| Compound | Space group | Case | Method | Remark | (+1/0) thermodynamic transition level above the valence band edge [eV] |
|---|---|---|---|---|---|
| PbO | P4/nmm | Cl on O's site | ML-HSE06 | further charges may be stable | 1.91 |
| Li2 Mg1 S4 Sn1 | No. 82 | samarium replacing magnesium | ML-DD-RSH-CAM | further charges may be stable; 4f levels left out | 3.82 |
| CaMg(CO₃)₂ | R3̄, No. 148 | iron substituting for calcium (Fe_{Ca}) | ML-DD-RSH-CAM | further charges may be stable | 3.70 |
| La2Be2TlSi2N4F7 | P3m1 | N vacancy | ML-HSE06 | further charges may be stable | 3.15 |
| Nb₂Pd₃Se₈ | Pbam, No. 55 | tungsten substituting for niobium (W_{Nb}) | ML-HSE06 | further charges may be stable | 0.92 |
| Mg₃MoN₄ | Pmn2₁, No. 31 | lithium substituting for magnesium (Li_{Mg}) | ML-r2SCAN with HSE06 band edges | further charges may be stable | 0.37 |
| chalcopyrite InGaSb₂ | - | gallium interstitial (Gaᵢ) | ML-HSE06 | further charges may be stable | 0.60 |
| Ca₂TiSnSi₂O₁₀ | P1̄, No. 2 | cobalt substituting for tin (Co_{Sn}) | ML-r2SCAN with HSE06 band edges | further charges may be stable | 1.18 |
| Mg₂Cd₃Se₅ | I4̄m2, No. 119 | aluminum substituting for magnesium (Al_{Mg}) | ML-HSE06 | further charges may be stable | 2.23 |
| Gd₃Mg₂Sb₃O₁₄ | R3̄m, No. 166 | fluorine substituting for oxygen (F_{O}) | ML-DD-RSH-CAM | further charges may be stable | 5.67 |
| cubic Mg₃P₂ | - | interstitial hydrogen atom (Hᵢ) | ML-r2SCAN with HSE06 band edges | further charges may be stable | 1.52 |
| SrCdSiSe₄ | Ama2, No. 40 | interstitial hydrogen atom (Hᵢ) | ML-DD-RSH-CAM | further charges may be stable | 2.11 |
| LiFeSe₂ | P4₃2₁2, No. 96 | selenium-on-iron antisite defect (Se_{Fe}) | ML-HSE06 | further charges may be stable | 0.76 |
| Ag₂CdSnSeS₃ | Cm, No. 8 | molybdenum substituting for cadmium (Mo_{Cd}) | ML-r2SCAN+rVV10 with HSE06 band edges | further charges may be stable | 0.87 |
| Zn₂GeSiP₄ | I4̄, No. 82 | boron substituting for silicon (B_{Si}) | ML-HSE06 | further charges may be stable | 0.03 |
| Ca₃SeS₂ | P3̄m1, No. 164 | nitrogen substituting for sulfur (N_{S}) | ML-r2SCAN with HSE06 band edges | further charges may be stable | 0.46 |
| CaAu2SnS4 | I222 | S on Ca's site | ML-r2SCAN with HSE06 band edges | further charges may be stable | 0.21 |
| Zn₂TeSe | Cm, No. 8 | tellurium-on-zinc antisite defect (Te_{Zn}) | ML-HSE06 | further charges may be stable | 0.67 |
| MgBeSn2As4 | I-4 | P on As's site | ML-HSE06 | further charges may be stable | 0.01 |
| Ag2ZnSiS4 | Pc | Fe on Zn's site | ML-HSE06 | further charges may be stable | 0.41 |
| KBaYSi₂O₇ | P2₁/c, No. 14 | aluminum substituting for silicon (Al_{Si}) | ML-DD-RSH-CAM | further charges may be stable | 1.62 |
| Li3VSe4 | P-43m | N on Se's site | ML-r2SCAN with HSE06 band edges | further charges may be stable | 0.41 |
| KNOF₂ | Pnma, No. 62 | interstitial hydrogen atom (Hᵢ) | ML-r2SCAN with HSE06 band edges | further charges may be stable | 2.62 |
| Ca5TeS4 | C2/m | interstitial S | ML-HSE06 | further charges may be stable | 0.01 |